Surrogate-model predictions

compound	theory	remark	interfacial work of separation [J m⁻²]
tetragonal FeNi (001) deposited on orthorhombic AlInN2 (100) [wurtzite (11-20)]	ML-estimated r2SCAN+rVV10	this method failed a lab check: work of separation	3.04
Cmcm SrSn(001) on C2/c GdNbO4(110)	ML-estimated r2SCAN+rVV10	this method failed a lab check: work of separation	1.37
B27-TiB (001) deposited on cubic OsSi (100)	ML-estimated r2SCAN+rVV10	this method failed a lab check: work of separation	4.63
tetragonal Sr4P2O (001) deposited on rhombohedral GaF3 (10-14)	ML-estimated r2SCAN+rVV10	-	1.44
rhombohedral NiTiO3 (10-11) deposited on trigonal CdAs2O6 (10-10)	ML-estimated r2SCAN+rVV10	-	1.65
Pm-3m BaMoO3(100) on R-3m Bi(0001)	ML-estimated r2SCAN+rVV10	-	0.8
P-4m2 HgCdTe2(001) [zincblende (100)] on Fm-3m NaI(110)	ML-estimated r2SCAN+rVV10	-	0.26
monoclinic Ir4Si5 (10-1) deposited on orthorhombic Nb2B3 (010)	ML-estimated r2SCAN+rVV10	-	3.81
D0a TaNi3 (001) deposited on CsCl-type YbPd (111)	ML-estimated r2SCAN+rVV10	-	3.52
hexagonal YB2 (10-11) deposited on B2 YAg (111)	ML-estimated r2SCAN+rVV10	-	2.13
marcasite-type NiSb2 (010) deposited on tetragonal AgAuF4 (110)	ML-estimated r2SCAN+rVV10	this method failed a lab check: work of separation	0.94
orthorhombic Co2Si (100) deposited on orthorhombic TlF3 (101)	ML-estimated r2SCAN+rVV10	this method failed a lab check: work of separation	3.25
hexagonal InGaO3 (10-10) deposited on orthorhombic Ta3N5 (001)	ML-estimated r2SCAN+rVV10	-	1.28
cubic YZn (100) deposited on cubic AlAs (100)	ML-estimated r2SCAN+rVV10	this method failed a lab check: work of separation	2.81
P4/mbm Ta3B2(110) on P63/m Nb3Te4(10-10)	ML-estimated r2SCAN+rVV10	-	2.47
tetragonal TaO2 (110) deposited on hexagonal Li3P (0001)	ML-estimated r2SCAN+rVV10	this method failed a lab check: work of separation	1.37